1. HfRu on SiGe(001): ML-r2SCAN with HSE06 band edges (remark: this method failed a lab check) n-type Schottky barrier height 0.55 eV